Within ML-r²SCAN+rVV10 with HSE06 band edges, Ir on Ge's site in Sr2GeSe4 in Ama2 (remark: further charges may be stable) is found to have a transition level above valence band (+1/0) of 1.26 eV.

Within ML-DD-RSH-CAM, In_Ca in Ca3In2P4 in Pnnm, #58 (remark: further charges may be stable) is found to have a transition level above valence band (+1/0) of 1.15 eV.

Within ML-DD-RSH-CAM, Nb_Ti in Sr2Ti3O8 in C2/m, #12 (remark: further charges may be stable) is found to have a transition level above valence band (+1/0) of 4.51 eV.

Within ML-r²SCAN with HSE06 band edges, Cd on Te's site in Mg2CdHgTe4 in I-42d (remark: further charges may be stable) is found to have a transition level above valence band (+1/0) of 1.15 eV.

Nd_Mg in Mg2SeS in P3m1, #156 was studied in ML-r²SCAN with HSE06 band edges (remark: further charges may be stable; 4f levels left out), where its transition level above valence band (+1/0) equals 3.36 eV.

Within ML-DD-RSH-CAM, Ni_Li in Li8N2Se in I4_1md, #109 (remark: further charges may be stable) is found to have a transition level above valence band (+1/0) of 2.33 eV.

Te vacancy in Lu4Zn3Cd2Te3S8 in P4/nmm was studied in ML-HSE06 (remark: further charges may be stable), where its transition level above valence band (+1/0) equals 0.73 eV.

Sb_Sn in Al2Sn(BO3)2F2 in I4_1/amd, #141 was studied in ML-r²SCAN with HSE06 band edges (remark: further charges may be stable), where its transition level above valence band (+1/0) equals 3.38 eV.

Within ML-DD-RSH-CAM, Va_O in CdTiO3 in R3c, #161 (remark: further charges may be stable) is found to have a transition level above valence band (+1/0) of 3.91 eV.

S_Mg in HgMgS2 in Pmc2_1, #26 was studied in ML-DD-RSH-CAM (remark: further charges may be stable), where its transition level above valence band (+1/0) equals 1.29 eV.

H_i in TaH4N8 in P-4m2, #115 was studied in ML-HSE06 (remark: further charges may be stable), where its transition level above valence band (+1/0) equals 1.77 eV.

Va_As in KBa2NaSbAs in P-62m, #189 was studied in ML-r²SCAN with HSE06 band edges (remark: further charges may be stable), where its transition level above valence band (+1/0) equals 1.30 eV.

Within ML-r²SCAN with HSE06 band edges, O vacancy in SrAl2O4 in Fd-3m (remark: further charges may be stable) is found to have a transition level above valence band (+1/0) of 3.81 eV.

Within ML-DD-RSH-CAM, Si_Ge in Ge2TeS in P2_1/m, #11 (remark: further charges may be stable) is found to have a transition level above valence band (+1/0) of 0.10 eV.

P_S in AgIn2PS2 in I-4m2, #119 was studied in ML-DD-RSH-CAM (remark: further charges may be stable), where its transition level above valence band (+1/0) equals 0.29 eV.

Within ML-r²SCAN with HSE06 band edges, Cu_i in Ba2MgWO6 in Fm-3m, #225 (remark: further charges may be stable) is found to have a transition level above valence band (+1/0) of 3.80 eV.

Within ML-r²SCAN+rVV10 with HSE06 band edges, F_Se in RbKSe in Pnma, #62 (remark: further charges may be stable) is found to have a transition level above valence band (+1/0) of 2.44 eV.

S_F in ZrSnF6 in P2/c, #13 was studied in ML-r²SCAN+rVV10 with HSE06 band edges (remark: further charges may be stable), where its transition level above valence band (+1/0) equals 1.75 eV.

O_i in Sr21Th2Pa2Cu14O37 in P-1, #2 was studied in ML-r²SCAN with HSE06 band edges (remark: further charges may be stable), where its transition level above valence band (+1/0) equals 0.55 eV.

Within ML-HSE06, I_O in Au2O(SeO3)2 in Pba2, #32 (remark: further charges may be stable) is found to have a transition level above valence band (+1/0) of 1.88 eV.

Within ML-DD-RSH-CAM, O vacancy in Si3Bi2TeO6 in Pnnm (remark: further charges may be stable) is found to have a transition level above valence band (+1/0) of 0.63 eV.

Interstitial O in Sr(SCO)2 in C2/c was studied in ML-r²SCAN with HSE06 band edges (remark: further charges may be stable), where its transition level above valence band (+1/0) equals 0.52 eV.

H_i in Ag2CdSnSeS3 in Cm, #8 was studied in ML-HSE06 (remark: further charges may be stable), where its transition level above valence band (+1/0) equals 1.11 eV.

Within ML-DD-RSH-CAM, Si_Al in CaAl2O4 in P2_1/m, #11 (remark: further charges may be stable) is found to have a transition level above valence band (+1/0) of 8.01 eV.

Within ML-HSE06, Si on B's site in CaAl2O(BO3)2 in R-3c (remark: further charges may be stable) is found to have a transition level above valence band (+1/0) of 3.30 eV.

Within ML-r²SCAN+rVV10 with HSE06 band edges, As_Cr in CrO3 in Ama2, #40 (remark: further charges may be stable) is found to have a transition level above valence band (+1/0) of 1.60 eV.

Within ML-r²SCAN with HSE06 band edges, N_O in Ag2Mo2O7 in P-1, #2 (remark: further charges may be stable) is found to have a transition level above valence band (+1/0) of 0.62 eV.

Mo_i in CuMoSbO6 in P4_2nm, #102 was studied in ML-HSE06 (remark: further charges may be stable), where its transition level above valence band (+1/0) equals 1.44 eV.

Ru vacancy in RuBeSi in Fdd2 was studied in ML-r²SCAN with HSE06 band edges (remark: further charges may be stable), where its transition level above valence band (+1/0) equals 0.26 eV.

Se_i in MgSe in P6_3mc, #186 was studied in ML-HSE06 (remark: further charges may be stable), where its transition level above valence band (+1/0) equals 0.63 eV.

Zr_Sc in FeSc7N8 in Cm, #8 was studied in ML-HSE06 (remark: further charges may be stable), where its transition level above valence band (+1/0) equals 1.31 eV.